These calculated values have been blurred a little, so none is exact.

Applied to In0.3125Ga0.6875As/GaAs on GaAs(001), approximate HSE06+SOC gives the valence band step from GaAs to In0.3125Ga0.6875As as 0.3 eV.
For β-Al1.5Ga0.5O3/β-Ga2O3 on β-Al0.75Ga1.25O3(001) (remark: this method failed a lab check: barrier for holes), approximate dielectric-dependent hybrid+SOC gives the valence band step from β-Ga2O3 to β-Al1.5Ga0.5O3 as -0.2 eV.
In approximate HSE06+SOC, the valence band step from Hg0.375Cd0.625Te to CdS0.0625Te0.9375 associated with CdSTe (93.75% Te)/HgCdTe (37.5% Hg), (110) orientation, at the in-plane lattice constant of CdTe is about 0.0 eV.
The approximate HSE06+SOC number for the valence band step from Al0.5Ga0.5As0.25P0.75 to AlP of AlP/Al0.5Ga0.5As0.25P0.75, (001) orientation, at the in-plane lattice constant of GaP is -0.57 eV.
Density functional theory with approximate HSE06+SOC puts the valence band step from CdS to Zn0.4375Cd0.5625Se for ZnCdSe (43.75% Zn)/CdS, (001) orientation, at the in-plane lattice constant of InP at about 0.54 eV.
Within the approximate dielectric-dependent hybrid+SOC approximation, the valence band step from CaZrO3 to Sr0.5Pb0.5SnO3 for Sr0.5Pb0.5SnO3/CaZrO3 on Sr0.5Pb0.5SnO3(001) takes the value about 0.8 eV.
We report the approximate HSE06+SOC valence band step from Hg0.5Cd0.25Mg0.25Se to ZnTe for ZnTe/Hg0.5Cd0.25Mg0.25Se on GaSb(001) as 0.9 eV.
Approximate HSE06+SOC valence band step from In0.6875Ga0.3125P to AlP0.75Sb0.25 for AlPSb (25% Sb)/InGaP (68.75% In), (110) orientation, at the in-plane lattice constant of GaAs: about 0.2 eV.
The approximate HSE06+SOC number for the valence band step from GaAs to In0.5625Al0.4375As0.125P0.875 of In0.5625Al0.4375As0.125P0.875/GaAs, (001) orientation, at the in-plane lattice constant of GaAs is about -0.7 eV.
The approximate HSE06+SOC number for the valence band step from In0.4375Ga0.5625As0.125Sb0.875 to Al0.75Ga0.25Sb of Al0.75Ga0.25Sb/In0.4375Ga0.5625As0.125Sb0.875 on GaSb(001) is -0.49 eV.
This section concerns InAlAs (75% In)/In0.6875Al0.3125As0.125P0.875, (001) orientation, at the in-plane lattice constant of InP, whose valence band step from In0.6875Al0.3125As0.125P0.875 to In0.75Al0.25As in approximate HSE06+SOC is about 0.35 eV.
As for In0.125Al0.1875Ga0.6875As/GaAs0.75P0.25 on GaAs0.75P0.25(001), the valence band step from GaAs0.75P0.25 to In0.125Al0.1875Ga0.6875As with approximate HSE06+SOC comes out at about 0.11 eV.
Result for In0.1875Al0.8125As0.875Sb0.125/In0.4375Al0.5625As on InP(110), approximate HSE06+SOC level, valence band step from In0.4375Al0.5625As to In0.1875Al0.8125As0.875Sb0.125: about 0.11 eV.
